Surrogate-model predictions

We ran surrogate r2SCAN+rVV10 on Ba2In2O5(100) deposited on Ba3In2O6(001) and found that its work of separation per unit area is 1.3 J/m2. We ran surrogate r2SCAN+rVV10 on Pd3Te2(021) deposited on CrGeTe3(0001) (remark: this method failed a lab check: work of separation) and found that its work of separation per unit area is 0.6 J/m2. When hexagonal NbN(10-10) deposited on SrAg5(10-10) is calculated with surrogate r2SCAN+rVV10, the work of separation per unit area is 1.9 J/m2. We ran surrogate r2SCAN+rVV10 on TbHg(110) deposited on ferroelectric orthorhombic ZrO2(210) (remark: this method failed a lab check: work of separation) and found that its work of separation per unit area is 1.9 J/m2. When P-31c Ti3O(0001) on R-3m B6O(0001) is calculated with surrogate r2SCAN+rVV10 (remark: this method failed a lab check: work of separation), the work of separation per unit area is 4.8 J/m2. We ran surrogate r2SCAN+rVV10 on Co2FeSi(110) deposited on Pd7Se4(100) and found that its work of separation per unit area is 2.8 J/m2. We ran surrogate r2SCAN+rVV10 on YbPd(110) deposited on Nb3S4(10-10) and found that its work of separation per unit area is 2 J/m2. We ran surrogate r2SCAN+rVV10 on Ta2B(001) deposited on TaIr3(100) and found that its work of separation per unit area is 6.7 J/m2. We ran surrogate r2SCAN+rVV10 on Pt2B(0001) deposited on LaCu2(0001) and found that its work of separation per unit area is 3.2 J/m2. When Pt(111) deposited on YZn(100) is calculated with surrogate r2SCAN+rVV10, the work of separation per unit area is 5 J/m2. When MgAg(111) deposited on Ho(0001) is calculated with surrogate r2SCAN+rVV10, the work of separation per unit area is 2.4 J/m2. We ran surrogate r2SCAN+rVV10 on Co(0001)/BaO-terminated BaSnO3(001) (remark: this method failed a lab check: a work of adhesion's change between two substrates) and found that its interface separation energy is 0.8 J/m2. When Immm V3B4(110) on P6322 Ni3N(0001) is calculated with surrogate r2SCAN+rVV10, the work of separation per unit area is 4.6 J/m2. We ran surrogate r2SCAN+rVV10 on Hf2S(10-10) deposited on ZrRh3(110) and found that its work of separation per unit area is 3.8 J/m2. When Cmcm HfTe5(010) on P63/mmc InSe(0001) is calculated with surrogate r2SCAN+rVV10 (remark: this method failed a lab check: work of separation), the work of separation per unit area is 0.2 J/m2. When PtCoO2(0001) deposited on PdCoO2(01-15) is calculated with surrogate r2SCAN+rVV10, the work of separation per unit area is 3.6 J/m2. When Pd(111)/α-silicon nitride-structured Si3N4(10−10) is calculated with surrogate r2SCAN+rVV10 (remark: this method failed its lab check), the interface separation energy is 2.5 J/m2. We ran surrogate r2SCAN+rVV10 on Co2MnGa(110) deposited on Nb(100) and found that its work of separation per unit area is 4.2 J/m2. We ran surrogate r2SCAN+rVV10 on HoHg(110) deposited on NbRuSb(110) (remark: this method failed a lab check: work of separation) and found that its work of separation per unit area is 2.7 J/m2. When ZrTe2(0001) deposited on ZrTe5(010) is calculated with surrogate r2SCAN+rVV10, the work of separation per unit area is 0.2 J/m2. We ran surrogate r2SCAN+rVV10 on Ir(111) deposited on Pd4S(100) and found that its work of separation per unit area is 3.7 J/m2. We ran surrogate r2SCAN+rVV10 on Ru7B3(10-10) deposited on V3Sn(100) and found that its work of separation per unit area is 5.3 J/m2. When Fm-3m HfN(100) on Cmce KO(010) is calculated with surrogate r2SCAN+rVV10 (remark: this method failed a lab check: work of separation), the work of separation per unit area is 0.9 J/m2. When YGe3(010) deposited on LaRh2(100) is calculated with surrogate r2SCAN+rVV10, the work of separation per unit area is 3.8 J/m2.